Surrogate-model predictions

hexagonal Sr (10-10) on top of cubic RbBr (100) by surrogate r2SCAN+rVV10 (remark: this method failed a lab check: work of separation) → work of separation 0.23 J/m²
CsCl-type LiTl (100) on top of rhombohedral KNdTe2 (10-11) by surrogate r2SCAN+rVV10 (remark: this method failed a lab check: work of separation) → work of separation 0.49 J/m²
Pna21 ZnCl2(010) on F-43m YPtSb(110) by surrogate r2SCAN+rVV10 → work of separation 1.21 J/m²
Pm-3n Nb3Ge(111) on P-3m1 BaMg2Bi2(0001) by surrogate r2SCAN+rVV10 (remark: this method failed a lab check: work of separation) → work of separation 1.87 J/m²
P63/mmc Lu(0001) on Pm-3m YbHg(111) by surrogate r2SCAN+rVV10 → work of separation 2.23 J/m²
MAX-phase V2GaC (0001) on top of trigonal MgBe2N2 (0001) by surrogate r2SCAN+rVV10 (remark: this method failed a lab check: work of separation) → work of separation 3.92 J/m²
tetragonal Ti4O5 (001) on top of cubic AuZn (110) by surrogate r2SCAN+rVV10 → work of separation 2.11 J/m²
Pm-3m VRh3(100) on Fm-3m NiSi2(111) by surrogate r2SCAN+rVV10 → work of separation 4.19 J/m²
Ce (001)–YAlO3 (001) (orthorhombic perovskite structure) interface by surrogate r2SCAN+rVV10 (remark: this method failed a lab check: a work of adhesion's change between two substrates) → work of separation 1.94 J/m²
rock-salt LaBi (100) on top of PbFCl-type LaSF (001) by surrogate r2SCAN+rVV10 (remark: this method failed a lab check: work of separation) → work of separation 0.55 J/m²
B20 PdGa (110) on top of tetragonal NbTe4 (100) by surrogate r2SCAN+rVV10 → work of separation 1.2 J/m²
Mg(0001) on SiO2(0001) (quartz structure) by surrogate r2SCAN+rVV10 (remark: this method failed a lab check: a work of adhesion's change between two substrates) → work of separation 0.19 J/m²
hexagonal Mg (10-11) on top of rhombohedral Ti5Al2C3 (0001) by surrogate r2SCAN+rVV10 → work of separation 2.61 J/m²
rhombohedral TlBiTe2 (01-12) on top of hexagonal PbI2 (0001) [4H polytype] by surrogate r2SCAN+rVV10 → work of separation 0.19 J/m²
α-MoB (001) on top of rhombohedral NaScO2 (10-14) by surrogate r2SCAN+rVV10 (remark: this method failed a lab check: work of separation) → work of separation 1.63 J/m²
cubic Li2S (110) on top of tetragonal Bi2OS2 (001) by surrogate r2SCAN+rVV10 → work of separation 0.6 J/m²
cubic CoAl (110) on top of tetragonal PbClF (001) by surrogate r2SCAN+rVV10 (remark: this method failed a lab check: work of separation) → work of separation 0.52 J/m²
P42/nmc ZrO2(001) on Pm-3m CsPbCl3(100) by surrogate r2SCAN+rVV10 → work of separation 0.43 J/m²
hexagonal Sr (10-11) on top of hexagonal MoC (10-10) by surrogate r2SCAN+rVV10 → work of separation 2.59 J/m²
hexagonal NiSb (10-10) on top of cubic BaO (100) by surrogate r2SCAN+rVV10 (remark: this method failed a lab check: work of separation) → work of separation 0.77 J/m²
Sc (0001)–ReB2 (11−20) (rhenium diboride structure) interface by surrogate r2SCAN+rVV10 (remark: this method has passed no lab check, and failed one on pairs that react) → work of separation 4.7 J/m²
I4/mmm In(101) on R3m CsGeI3(11-20) by surrogate r2SCAN+rVV10 (remark: this method failed a lab check: work of separation) → work of separation 0.23 J/m²
Fm-3m SrSe(100) on I4/mmm Cs2HgO2(110) by surrogate r2SCAN+rVV10 → work of separation 0.52 J/m²
tetragonal MnPd (110) on top of cubic C (100) by surrogate r2SCAN+rVV10 (remark: this method failed a lab check: work of separation) → work of separation 4 J/m²
rhombohedral Bi2Te2Se (0001) on top of rhombohedral Bi2GeTe4 (0001) by surrogate r2SCAN+rVV10 → work of separation 0.3 J/m²
trigonal NiTe2 (0001) on top of cubic RhSi (111) by surrogate r2SCAN+rVV10 → work of separation 2.06 J/m²
RuAl (110)–Co-terminated CoSi (111) (FeSi structure) interface by surrogate r2SCAN+rVV10 (remark: this method has passed no lab check, and failed one on pairs that react) → work of separation 3.78 J/m²
RuAl (110)–TiO2 (100) (rutile structure) interface by surrogate r2SCAN+rVV10 (remark: this method failed a lab check: a work of adhesion's change between two substrates) → work of separation 1.27 J/m²
Ca (111)–ZrO2 (101) (tetragonal zirconia structure) interface by surrogate r2SCAN+rVV10 (remark: this method failed a lab check: a work of adhesion's change between two substrates) → work of separation 1.07 J/m²
cubic SrMg (110) on top of TiSi2 (010) (Fddd) by surrogate r2SCAN+rVV10 → work of separation 1.81 J/m²
Pnma YAlO3(001) on P4/mmm TlAlF4(001) by surrogate r2SCAN+rVV10 → work of separation 0.42 J/m²
P63/m Ti3Se4(10-10) on I4/m Nb5Se4(100) by surrogate r2SCAN+rVV10 → work of separation 1.56 J/m²